# Surrogate-model predictions for materials that may not exist (not calculations)

formula; space group; method; net moment [μB/atom]
Zr3Cr2Fe6Pt29; P1; ML-r2SCAN meta-GGA; 0.350
Ba7 Co4 O24 P2 W1; P-1, #2; ML-r2SCAN+U; 0.008